Estimates for ideal, clean interfaces

We ran ML-r2SCAN+rVV10 on WSi<sub>2</sub>(101) (I4/mmm) deposited on ZrB<sub>2</sub>(11-20) (P6/mmm) and found that its work of separation is 3.55 J/m².
We ran ML-r2SCAN+rVV10 on Pa-3 PtAs2(110) on I4/mcm SrS2(112) and found that its work of separation is 1.11 J/m².
When Nb<sub>4</sub>AlC<sub>3</sub>(0001) (P6<sub>3</sub>/mmc) deposited on MoSi<sub>2</sub>(101) (I4/mmm) is calculated with ML-r2SCAN+rVV10, the work of separation is 4.3 J/m².
When VH<sub>2</sub>(111) (Fm-3m) deposited on TiGe<sub>2</sub>(001) (Fddd) is calculated with ML-r2SCAN+rVV10, the work of separation is 2.38 J/m².
When TaSi<sub>2</sub>(10-10) (P6<sub>4</sub>22) deposited on Y<sub>2</sub>C(10-14) (R-3m) is calculated with ML-r2SCAN+rVV10, the work of separation is 2.87 J/m².
We ran ML-r2SCAN+rVV10 on P-62m Pd2Si(11-21) on P63/mmc Ti3Al(10-10) and found that its work of separation is 3.86 J/m².
When Fm-3m Co2MnSi(110) on Pm-3m YbPd(110) is calculated with ML-r2SCAN+rVV10, the work of separation is 2.69 J/m².
When Fd-3m MgCu2(100) on Fm-3m MgO(100) is calculated with ML-r2SCAN+rVV10 (remark: this method failed a lab check: work of separation), the work of separation is 0.8 J/m².
We ran ML-r2SCAN+rVV10 on Fm-3m Yb(111) on P-6m2 NbN(10-11) and found that its work of separation is 2.24 J/m².
We ran ML-r2SCAN+rVV10 on ZrGe<sub>2</sub>(010) (Cmcm) deposited on K(111) (Im-3m) and found that its work of separation is 1.24 J/m².
We ran ML-r2SCAN+rVV10 on Fm-3m Cs2ZrCl6(100) on I23 Bi12SiO20(100) and found that its work of separation is 0.33 J/m².
We ran ML-r2SCAN+rVV10 on ZrTe<sub>2</sub>(0001) (P-3m1) deposited on LaBi(100) (Fm-3m) and found that its work of separation is 0.62 J/m².